Formula & Symmetry & Case & Theory & Remark & Result \\
\hline
β-Ga$_2$O$_3$ (010)/Rh$_2$Ge interface & - & - & ML-r2SCAN & - & specific interfacial energy 1.84 J/m² \\
AlTi$_2$ScC & P4/mmm & - & ML-r2SCAN & - & plasma frequency 3.13 eV \\
V$_3$Rb$_3$O$_8$ & P4/nmm & - & ML-r²SCAN, quasi-harmonic to first order & - & r2SCAN-calculated average linear thermal expansivity at room temperature 15.3 ppm/K \\
Sc$_2$O$_3$ (110)–Ag (001) interface & - & - & ML-r²SCAN+rVV10 with HSE06 band edges & - & n-type SBH 2.45 eV \\
ZnLa$_2$Ba$_2$Te$_2$O$_{12}$ & R$\bar{3}$ & (01$\bar{1}$5) facet, from the bulk band edges & ML-HSE06 & - & VBM depth below vacuum 7.17 eV \\
Au & - & Ca as a dilute alloying solute & ML-r2SCAN & - & dissolution energy from the elemental solute -2.10 eV \\
UPt2Ga & Cm & - & ML-r2SCAN & - & E$_f$ -0.87 eV per atom \\
SrSnO$_3$/SrHfO$_3$ heterojunction (substrate: SrTiO$_3$(001)) & - & - & an ML model of a dielectric-dependent hybrid + SOC & this method failed a lab check & valence band lineup (SrSnO$_3$ measured from SrHfO$_3$) -0.29 eV \\
YBr$_2$F & Fm$\bar{3}$c & temperature: 300 & ML-r²SCAN+rVV10 & - & isotopically pure average lattice thermal conductivity at room temperature (r2SCAN, BTE) 2.28 W/m·K \\
BaSe$_3$ & P$\bar{4}$2$_1$m & $\mathrm{N_{Se}}$ defect & ML-DD-RSH-CAM & further charges may be stable & (0/-1) CTL above the VBM 1.41 eV \\
Be$_2$Ge$_2$Te$_3$As$_3$N$_3$ & C2 & (001) facet, from the bulk band edges & ML-r2SCAN & - & VBM depth below vacuum 4.77 eV \\
AlLiSiO$_4$ & I$\bar{4}$ & (103) facet, from the bulk band edges & ML-HSE06 & - & VBM depth below vacuum 9.49 eV \\
ordered Hg$_{0.25}$Mg$_{0.75}$Se & P$\bar{4}$3m & $\mathrm{Se_{Hg}}$ defect & ML-HSE06 & further charges may be stable & (+1/0) CTL above the VBM 0.73 eV \\
Ti3Cu2 & I4/mmm & (101) surface & ML-r2SCAN & - & surface energy per unit area 2.18 J/m² \\
rhombohedral CuRhO$_2$ (01$\bar{1}$2) covered by orthorhombic NiSi (001) & - & - & ML-r²SCAN+rVV10 with HSE06 band edges & this method failed a lab check & n-type SBH 1.14 eV \\
GaYO$_3$ & R$\bar{3}$c & oxygen vacancy diffusion, ion charge: -2, path: the easiest & ML-r²SCAN on a learned potential's paths & - & migration barrier 0.40 eV \\